| compound | space group | functional | effective mass of electrons [m0] |
|---|---|---|---|
| scandium niobate (ScNbO4) | P2/c, monoclinic | ML-r2SCAN meta-GGA | 2.26 |
| C2H5NaO6P2Ba | P21/c, monoclinic | ML-r2SCAN+rVV10 | 0.67 |
| AlZrSbO6 | P312, trigonal | ML-r2SCAN+U | 0.72 |
| BiGeF7 | P21, monoclinic | ML-r2SCAN meta-GGA | 0.97 |
| SrBaCuO3 | C2/m, monoclinic | ML-r2SCAN meta-GGA | 1.75 |
| CsTl2NpCl6 | C2221, orthorhombic | ML-r2SCAN+U+rVV10 | 14.9 |
| BaPtGeO5 | C2/c, monoclinic | ML-r2SCAN meta-GGA | 0.86 |
| C7H5CuN5O3 | P-1, triclinic | ML-r2SCAN meta-GGA | 23.5 |
| CsLiScFeW4O16 | C2/c | ML-r2SCAN+U | 19.5 |
| Ca2NpO4 | Pbam, orthorhombic | ML-r2SCAN meta-GGA | 6.8 |
| RbCeS2 | R-3m | ML-r2SCAN+rVV10 | 2.47 |
| Na4BaBr6 | Cmcm, orthorhombic | ML-r2SCAN+rVV10 | 0.69 |
| AuSO3 | P-1 | ML-r2SCAN+rVV10 | 2.54 |
| C8N2F4 | P212121, orthorhombic | ML-r2SCAN+rVV10 | 4.8 |
| Ac3At9O5F17 | P1, triclinic | ML-r2SCAN+rVV10 | 10.4 |
| Hf2Ti4TlGa2Bi3O18 | R3, rhombohedral | ML-r2SCAN+U | 2.38 |
| BaMg2H6 | P4/mmm, tetragonal | ML-r2SCAN meta-GGA | 0.43 |
| Mg(OH)I | P31m, trigonal | ML-r2SCAN+rVV10 | 0.30 |
| Rb2AcAlCdH10 | Pnma, orthorhombic | ML-r2SCAN meta-GGA | 0.74 |
| gallium fluoride (GaF3) | Pnma, orthorhombic | ML-r2SCAN meta-GGA | 0.51 |
| Sr2MnPb4F16 | P4/mbm, tetragonal | ML-r2SCAN meta-GGA | 4.0 |
| Al2In5CuAg2F30 | I41/a, tetragonal | ML-r2SCAN+rVV10, without spin-orbit coupling, over all directions | 10.3 |
| Li17H13ClO2 | P21, monoclinic | ML-r2SCAN+rVV10 | 2.09 |
| RbSeO3F | Pnma, orthorhombic | ML-r2SCAN meta-GGA | 0.78 |